# Neural-network predictions for materials that may not exist (not simulated directly)

We ran ML-r²SCAN on a neutral Pd vacancy in CaPd3B (space group Pm-3m) (Pd-rich) and found that its formation enthalpy is 1.15 eV.

We ran ML-r²SCAN on a-Ge–Al–Lu–O (21.7 at.% Ge, 8.2 at.% Al, 5.7 at.% Lu and 64.3 at.% O) (remark: a learned potential made the glass) and found that its static dielectric constant is 8.8.

We ran ML-r²SCAN on SnNi3Ge4 (space group No. 166) and found that its electrical resistivity at 300 K is 16.0 μΩ-cm.

We ran ML-r2SCAN+rVV10 with HSE06 band edges on single-layer WSi2N4 in contact with Ti3C2Cl2 (remark: this method failed a lab check) and found that its ΦBn is 1.90 eV.

When MoGd6O12 (space group No. 148) (T/K = 300) is calculated with ML-r²SCAN, the lattice thermal conductivity κl in the absence of isotopic disorder is 3.4 W m⁻¹ K⁻¹.

When a-Hf–Al–Ti–O (17.8 at.% Hf, 9.8 at.% Al, 7.3 at.% Ti and 65 at.% O) is calculated with ML-r2SCAN+rVV10 (remark: a learned potential made the glass), the Young's modulus E is 147 GPa.

When the (310) surface of Th4PtGe (space group P4/mcc) is calculated with ML-r²SCAN, the work function φ is 3.29 eV.

When an amorphous SiO2/HfO2 stack with an oxide layer whose cations are 50% cerium and 50% molybdenum is calculated with ML-r²SCAN (remark: a learned potential made the glass; this method failed a lab check; the HfO2 is largely crystalline), the threshold voltage shift is -0.477 V.

We ran ML-r2SCAN with HSE06 band edges on the Ti3Cu4–Cd2SeTe(001) interface (remark: this method failed a lab check) and found that its ΦBn is -0.07 eV.

When CoZn7Se4O4 (space group No. 216) is calculated with ML-r²SCAN (remark: without LO-TO splitting), the highest optical phonon frequency at Γ is 480 cm^-1.

When amorphous Sn84Al9In4Zn3 oxide is calculated with ML-r2SCAN+rVV10 (remark: a learned potential made the glass), the formation energy per atom is -1.84 eV/atom.

When AuPt3La2Ge4 (space group No. 115) is calculated with ML-r²SCAN, the estimated band gap Eg is 0.00 eV.

We ran ML-r2SCAN+rVV10 on the interface between Pb(111) and IrO2(101) (remark: this method failed a lab check) and found that its interfacial cleavage energy is 1.61 J/m².

We ran ML-HSE06 + SOC on Si0.6875Ge0.3125/Si0.5Ge0.40625Sn0.09375 on Ge(001) (remark: this method failed a lab check) and found that its valence band step from Si0.5Ge0.40625Sn0.09375 to Si0.6875Ge0.3125 is -0.12 eV.

When Au4Pd5 (space group P1) is calculated with ML-r²SCAN, the estimated band gap Eg is 0.00 eV.

We ran ML-r2SCAN+rVV10 with HSE06 band edges on an In2O3(110)/CsPbCl3(100) heterostructure and found that its valence band step from CsPbCl3 to In2O3 is -2.55 eV.

We ran ML-HSE06 on C12H14N2O (space group No. 2) and found that its estimated band gap Eg is 3.84 eV.

We ran ML-r²SCAN on the (01-12) surface of La11Zn16BiIr25 (space group P-3m1) and found that its surface energy per unit area is 1.52 J/m².

When HgInCs5Te3Se2 (space group No. 14) (temperature: 300) is calculated with ML-r²SCAN, the lattice contribution to the thermal conductivity at 300 K (directional average, single isotope per element, r2SCAN + BTE) is 0.240 W m⁻¹ K⁻¹.

We ran ML-r²SCAN on Rh3AgCrLa5 (space group No. 140) and found that its plasma frequency ωp is 2.62 eV.

When Ga2InSe4 (space group No. 164) is calculated with ML-r²SCAN, the G is 14.0 GPa.

When Ru5Cu5FeInNb6 (space group No. 123) is calculated with ML-r²SCAN, the plasma frequency ωp is 2.84 eV.

We ran ML-r2SCAN+rVV10 on GaCa3N3 (space group No. 62) and found that its estimated band gap Eg is 1.90 eV.

When the AlSeCl homobilayer is calculated with ML-r2SCAN+rVV10 (remark: this method failed a lab check), the reversible work of separation per unit interface area is 0.180 J/m².